Neural-network predictions for possibly hypothetical materials

Within ML-r2SCAN+rVV10 with HSE06 band edges, boron nitride (0001) [P63/mmc]/BaAl2Te4 (100) [P4/nbm] is found to have a valence offset (film less substrate) of -1.1 eV.
Within ML-r2SCAN+rVV10 with HSE06 band edges, a film of silver (100) [Fm-3m] on tin dioxide (100) [P42/mnm] (remark: this method failed a lab check) is found to have an electron barrier of -0.4 eV.